Estimated by a model fitted to DFT

| Crystal | Space group | Case | Functional | Remark | Result |
|---|---|---|---|---|---|
| Y3Al5O12 | Ia-3d | diffusing Ge interstitials in charge state +2, garnet | ML-estimated HSE06 | - | hopping barrier for long-range diffusion 0.83 eV |
| monoclinic Ga2O3 | - | complex of the Ni-on-Ga substitution and the Mg_Ga substitutional defect at nearest-neighbour separation | surrogate HSE06 | - | binding energy of the pair in charge state 0 0.49 eV |
| rutile SnO2 | - | Zr occupying one Sn site with Te occupying one O site as its nearest neighbour | ML-predicted HSE06 | - | energy released by the reaction Te_O(+2) + Zr_Sn(0) → Te_O–Zr_Sn(+2) 0.52 eV |
| α-quartz SiO2 | - | nearest-neighbour configuration of a single F atom replacing O and the O interstitial | estimated HSE06 | shallow levels aren't counted | 0/-1 level, VBM-referenced 2.4 eV |
| wurtzite AlN | - | Mn_Al substitutional defect paired with a single O interstitial at nearest-neighbour distance | ML-HSE06 | - | charge-conserving binding energy for Mn_Al(+1) + O_i(0) → Mn_Al–O_i(+1) 0.66 eV |
| 4H-SiC | - | single Cl atom replacing Si directly beside Be at a site normally held by Si | ML-predicted HSE06 | - | pair binding energy for a Fermi level at the conduction band's bottom 0.06 eV |
| cubic GaAs | - | F substituting for As paired with an In_Ga substitution | estimated HSE06 | - | binding energy (positive if they attract) (F_As(+2) + In_Ga(0) → F_As–In_Ga(+2)) 0.32 eV |
| cubic CdTe | - | B_Cd-Br_Te pair | ML-predicted HSE06 | - | defect-pair binding energy for B_Cd(+1) + Br_Te(+1) → B_Cd–Br_Te(+2) -0.31 eV |
| rhombohedral LaAlO3 | R-3c | nearest-neighbor pair of a Cl interstitial and Sr replacing a La atom | ML-estimated HSE06 | shallow levels aren't counted | transition level above valence band (+2/+1) 0.2 eV |
| hexagonal BN | - | Mn_i defect as a nearest neighbour of Zr occupying one B site | ML-estimated HSE06 | - | binding energy (positive if they attract) (Zr_B(+1) + Mn_i(+1) → Zr_B–Mn_i(+2)) -0.08 eV |
| germanium | - | Bi on Ge's site next to interstitial Fe | estimated HSE06 | shallow levels aren't counted | transition level above valence band (+2/+1) 0.18 eV |
| C-type scandium(III) oxide | - | defect pair of Hf at the Sc position and a vanadium interstitial defect | ML-HSE06 | - | binding energy of the complex ((Hf_{Sc}-vanadiumᵢ)′ formed from Hf_{Sc}′ + vanadiumᵢ×, positive if bound) 0.86 eV |
| m-HfO2 | - | Sc on the Hf sublattice paired with Si at a site normally held by O at nearest-neighbour distance | ML-estimated HSE06 | - | complex binding energy for total charge -2 0.01 eV |
| In0.5Ga0.5As, with In and Ga in alternate (001) planes (the real alloy is mostly random) | - | C on In's site next to interstitial Mn | surrogate HSE06 | - | binding energy (positive if they attract) (Fermi level at the valence band's top) 0.05 eV |
| YOF | R-3m | +2 state of interstitially diffusing Te, rhombohedral | surrogate r2SCAN | - | migration enthalpy 1.84 eV |
| Si3N4 | - | Ge on interstitial sites carrying total charge +4, β-phase | estimated r2SCAN | - | migration barrier 0.35 eV |
| wurtzite GaN | - | Mg on Ga's site next to interstitial Na | ML-estimated HSE06 | - | fixed-charge binding energy (q = 0) 0.61 eV |
| Hf0.5Zr0.5O2 in hafnia's polar orthorhombic form, with Hf and Zr in alternate (001) planes | - | complex of Ga on the Zr site and interstitial O | ML-predicted HSE06 | - | energy gain upon Ga_Zr(0) + O_i(+2) → Ga_Zr–O_i(+2) 0.92 eV |
| cubic diamond (C) | - | nearest-neighbour pair of a single N interstitial and Be at an interstitial site | surrogate HSE06 | - | fixed-charge binding energy for Be_i(0) + N_i(-1) → Be_i–N_i(-1) 2.4 eV |
| zinc-blende AlAs | F-43m | Nb on Al's site next to interstitial Be | ML-predicted HSE06 | - | defect-pair binding energy for Nb_Al(-1) + Be_i(0) → Nb_Al–Be_i(-1) 0.7 eV |
| 2H-WS2 | - | Ga on W's site next to Ti on W's site | ML-estimated HSE06 | shallow levels aren't counted | (-2/-3) level measured from the valence band maximum 0.96 eV |
| hexagonal La2O3 | - | W substituting for La paired with Si on the La sublattice at nearest-neighbour distance | ML-HSE06 | shallow levels aren't counted | transition level below conduction band (0/-2) 0.82 eV |
| silicon | - | Pt-on-Si substitution and one Si atom in an interstitial position side by side | ML-estimated HSE06 | shallow levels aren't counted | +2/+1 charge-state transition energy above the VBM 0.23 eV |
| crystalline InGaZnO4, with Ga and Zn ordered in rows | - | Al_Zn-P_In complex | ML-estimated HSE06 | - | binding energy (positive if they attract) (Al_Zn(+1) + P_In(0) → Al_Zn–P_In(+1)) 0.16 eV |